Machine-learning estimates for real and hypothetical materials (not first-principles results):

[ML-r2SCAN+rVV10] Tl2Ti(BO3)2 in R-3m, No. 166: CBM effective mass = 2.00 m_0
[ML-DFT (r2SCAN)] ordered K0.25Na1.75BaMgP2O8 in P1, No. 1: CBM effective mass = 0.51 m_0
[ML-DFT (r2SCAN)] ScCr2O5 in C2221, No. 20: CBM effective mass = 4.7 m_0
[ML-DFT (r2SCAN)] MgCd2CrN4 in Pmn21, No. 31: CBM effective mass = 1.56 m_0
[ML-r2SCAN+rVV10] K5HI4 in P4/m, No. 83: CBM effective mass = 0.75 m_0
[ML-DFT (r2SCAN)] Ga(AsO3)3 in P21, No. 4: CBM effective mass = 0.47 m_0
[ML-r2SCAN+rVV10] UInSnBr8 in P21, No. 4: CBM effective mass = 16.1 m_0
[ML-r2SCAN+rVV10] NH4B5O6(OH)4·2H2O in Aea2: CBM effective mass = 0.62 m_0
[ML-DFT (r2SCAN)] Cd3(TeO3)2I2 in P-1, No. 2: CBM effective mass = 1.03 m_0
[ML-DFT (r2SCAN)] Gd3LuV3Se5O4 in R-3m, No. 166: CBM effective mass = 3.4 m_0
[ML-DFT (r2SCAN)] Li5Mg2NiH11 in P-1: CBM effective mass = 0.60 m_0
[ML-DFT (r2SCAN)] K7AgSi4O12 in Pm, No. 6: CBM effective mass = 0.59 m_0